| crystal | space group | system | theory | remark | result |
|---|---|---|---|---|---|
| rhombohedral MgInSbTe | R3m | magnesium vacancy (V(Mg)), in the growth that favours it most | ML-r2SCAN+rVV10 with HSE06 band edges | further charges may be stable | formation energy with the Fermi level at midgap 1.38 eV |
| tetragonal Ca2Ag | I4/mcm | (001)-oriented surface | ML-r²SCAN | - | electron work function 3.04 eV |
| tetragonal Mg2ZrZn8In4Au5 | P4/mmm | - | ML-r²SCAN | - | shear modulus 25.9 GPa |
| orthorhombic Cu2GeSe3 | Imm2 | copper vacancy migration, path: the easiest | ML-r2SCAN on a learned potential's paths | - | migration barrier E_m 0.77 eV |
| amorphous ScAlSiOx (Sc:Al:Si = 58:24:18) | - | - | ML-r²SCAN | a learned potential made the glass | energy of formation -3.38 eV/atom |
| Sb2Se3 | R-3m | Sb and Se on each other's sites, charge: 0 | ML-r2SCAN+rVV10 | - | formation energy of a pair of neighbouring anti-site defects 1.54 eV |
| CdP2(100)/Nb2O5(100) interface | - | - | ML-r2SCAN+rVV10 | this method failed a lab check | work of separation per unit area 0.55 J m⁻² |
| tetragonal CsAgBr2 | P4/nmm | - | ML-r2SCAN+rVV10 | without LO-TO splitting | maximum zone-center phonon frequency (no LO-TO splitting) 155 1/cm |
| tetragonal Ge6IrSi | P4/mmm | - | ML-r²SCAN | - | shear modulus 43.3 GPa |
| orthorhombic Ag2HfSiO5 | Fmmm | - | ML-HSE | - | clamped-ion dielectric permittivity ε(∞) 3.87 |
| PbSnO3/BaHfxTi1−xO3 (x = 0.25) heterojunction (substrate: SrSnO3(001)) | - | - | an ML model of a dielectric-dependent hybrid with spin–orbit coupling | this method failed a lab check | band offset CBM(BaHf0.25Ti0.75O3) − CBM(PbSnO3) -0.15 eV |
| Mo3Sn in contact with HfO2 | - | - | ML-r²SCAN | a learned potential made the glass | unrelaxed work of adhesion 0.97 J m⁻² |
| amorphous Si52Ga35Mo13 oxide | - | - | ML-r2SCAN+rVV10 | a learned potential made the glass | ρ 3.31 g/cm³ |
| Rh(100)/CaCN2(01-12) interface | - | - | ML-r2SCAN+rVV10 | this method failed a lab check | work of separation per unit area 1.17 J m⁻² |
| La12Y3TiBi4As12 | Cmmm | - | ML-r2SCAN+rVV10 | - | bulk modulus K 68 GPa |
| HfO3 | P21 | - | ML-r2SCAN+rVV10 | without LO-TO splitting | maximum zone-center phonon frequency (no LO-TO splitting) 1043 1/cm |